Task: estimate the ML-r2SCAN+rVV10 with HSE06 band edges result for Pm$\bar{3}$m AuZn(100) on top of I$\bar{4}$2m Ag$_{2}$ZnSnS$_{4}$(001) (remark: this method failed a lab check).
Answer: n-type Schottky barrier 0.12 eV

Task: estimate the ML-r2SCAN+rVV10 with HSE06 band edges result for Fm$\bar{3}$m Cu(100) on top of Pnma YScO$_{3}$(001) (remark: this method failed a lab check).
Answer: n-type Schottky barrier 3.10 eV

Q: What does ML-r2SCAN+rVV10 with HSE06 band edges give for Pm$\bar{3}$m RuAl(110) on top of Fm$\bar{3}$m CaS(100) (remark: this method failed a lab check)?
A: The n-type Schottky barrier is 0.82 eV.

Task: estimate the ML-r2SCAN+rVV10 with HSE06 band edges result for P6$_{3}$/mmc CrSb(10$\bar{1}$0) on top of Pm$\bar{3}$m KBr(100) (remark: this method failed a lab check).
Answer: n-type Schottky barrier 2.71 eV